Ba2Y2O5 (space group Pbam), (100) surface plane | ML-r²SCAN | IP 4.05 eV
TaZn2GaO6 (space group P3121), (01-12) surface plane | ML-r²SCAN | IP 6.72 eV
BaMnS2 (space group Pnma), (121) surface plane | ML-r2SCAN+rVV10 | IP 4.50 eV
LaYSe2H2 (space group R-3m), (10-14) surface plane | ML-r2SCAN+rVV10 | IP 5.29 eV
ZnInAlO4 (space group R3m), (11-20) surface | ML-r²SCAN | IP 6.09 eV
Zn2TeO4 (space group C2/c), (010) surface plane | ML-r2SCAN+rVV10 | IP 6.23 eV
BaAlIrO6 (space group P312), (0001) surface plane | ML-r²SCAN | IP 3.56 eV
Gd2O3 (space group R-3c), (11-20) surface plane | ML-r²SCAN | IP 4.55 eV
ScTaO4 (space group P21), (10-1) surface plane | ML-r²SCAN | IP 7.32 eV
Ba3GaTiN4 (space group C2), (101) surface | ML-r²SCAN | IP 1.98 eV
SbScO4 (space group I41/amd), (112) surface plane | ML-r²SCAN | IP 7.57 eV
Zn2GeO4 (space group Pnma), (102) surface plane | ML-r²SCAN | IP 7.21 eV